ML estimates.

Calculations on Ta₂Al₃Zn₃Pt in P4/mmm, No. 123 with ML-DFT (r2SCAN) yield a plasma frequency of 4.4 eV.
With ML-DFT (r2SCAN), we obtain for Ni3Cu4Zn in P4/mmm a plasma frequency of 5.3 eV.
With ML-DFT (r2SCAN), we obtain for Nb₆Zn₆Cu₃Pt in Amm2, No. 38 a plasma frequency of 2.8 eV.
With ML-DFT (r2SCAN), we obtain for NdMg2Pd9 in R-3m a plasma frequency of 3.4 eV.
With ML-DFT (r2SCAN), we obtain for CoHf₂Ge₂ in P4/mbm, No. 127 a plasma frequency of 2.3 eV.
Calculations on FePtRh₄In₂ in P4/mmm, No. 123 with ML-DFT (r2SCAN) yield a plasma frequency of 4.1 eV.
Calculations on Sc₈Fe₃Ni₃Ru₂ in P1̄, No. 2 with ML-DFT (r2SCAN) yield a plasma frequency of 2.4 eV.
Calculations on Sc₆Rh₂AsTe₃ in C2/m, No. 12 with ML-r²SCAN+rVV10 yield a plasma frequency of 2.3 eV.
Calculations on LaPt₄ in Imma, No. 74 with ML-DFT (r2SCAN) yield a plasma frequency of 3.6 eV.
Calculations on ScNb₂Ru₃ in P2/m, No. 10 with ML-DFT (r2SCAN) yield a plasma frequency of 3.8 eV.
With ML-DFT (r2SCAN), we obtain for Ti2GaB2 in P-6m2 a plasma frequency of 4.1 eV.
With ML-DFT (r2SCAN), we obtain for MgTa₄Pt₅ in I4̄3m, No. 217 a plasma frequency of 4.2 eV.
Calculations on Li₂Mg₄Zr₂₄Sc₃ in P4/nmm, No. 129 with ML-DFT (r2SCAN) yield a plasma frequency of 2.2 eV.
Calculations on La₂CuN in Cmcm, No. 63 with ML-DFT (r2SCAN) yield a plasma frequency of 3.2 eV.
With ML-DFT (r2SCAN), we obtain for Ca₄O₃ in Pm3̄m, No. 221 a plasma frequency of 2.8 eV.
With ML-DFT (r2SCAN), we obtain for CaLa₂Ag in P4mm, No. 99 a plasma frequency of 2.8 eV.
Calculations on Hf₆Ti₆AlSnN₈ in Pmn2₁, No. 31 with ML-DFT (r2SCAN) yield a plasma frequency of 3.0 eV.
With ML-DFT (r2SCAN), we obtain for AuNNiGa₂ in P4/mmm, No. 123 a plasma frequency of 4.9 eV.
With ML-DFT (r2SCAN), we obtain for VFeSiNiHg₂ in P321, No. 150 a plasma frequency of 2.8 eV.
With ML-DFT (r2SCAN), we obtain for ZrNiGe2 in Cmcm a plasma frequency of 3.3 eV.
With ML-r²SCAN+U, we obtain for CoRhTeO₆ in P3̄1c, No. 163 a plasma frequency of 1.2 eV.
Calculations on Sc6Pd2In in Immm with ML-DFT (r2SCAN) yield a plasma frequency of 1.5 eV.
With ML-DFT (r2SCAN), we obtain for Sc5Al4Sr in P4/mmm a plasma frequency of 2.8 eV.
With ML-DFT (r2SCAN), we obtain for HfMgTa2TiC2 in P-6m2 a plasma frequency of 3.1 eV.
Calculations on LaNb₆Cr₄Pd in F4̄3m, No. 216 with ML-DFT (r2SCAN) yield a plasma frequency of 2.4 eV.
With ML-DFT (r2SCAN), we obtain for Zr5Yb4 in P-3m1 a plasma frequency of 1.9 eV.
Calculations on CaHf6Os2Pd4 in I-42m with ML-DFT (r2SCAN) yield a plasma frequency of 2.8 eV.
With ML-DFT (r2SCAN), we obtain for Y₈V₉Si₃Ru₁₂ in Cm, No. 8 a plasma frequency of 2.0 eV.
Calculations on Mg6Al5Pd in P-3m1 with ML-DFT (r2SCAN) yield a plasma frequency of 6.4 eV.
With ML-DFT (r2SCAN), we obtain for CaCr₆IrRuC₃ in I4̄m2, No. 119 a plasma frequency of 2.2 eV.
With ML-DFT (r2SCAN), we obtain for Ta₄Ti₁₂Ni₇Sn in P4mm, No. 99 a plasma frequency of 2.7 eV.
Calculations on ordered Sr₀.₅Ca₀.₅Si₂ in P6/mmm, No. 191 with ML-r²SCAN, from the Fermi surface yield a mean plasma frequency of 5.4 eV.